At the ML-r2SCAN with HSE06 band edges level, a W-on-Ra antisite (W_Ra) in WMgSrRaO₆ [F4̄3m, no. 216] (in the growth that favours it most) (remark: further charges may be stable) shows a formation energy with the Fermi level at midgap of -0.2 eV.